FeVSbO6 in P42nm was studied in ML-r2SCAN+U, where its hole eff. mass equals 10.9 m_0.
hexagonal Cs2S6Ta3 in P63/mcm, No. 193 was studied in ML-r²SCAN, where its shear modulus equals 32.6 GPa.